Values estimated by a neural network for possibly hypothetical materials

AuFeO₃ (Cmmm, no. 65) by ML-DFT-HSE06 -> ε∞ 6.69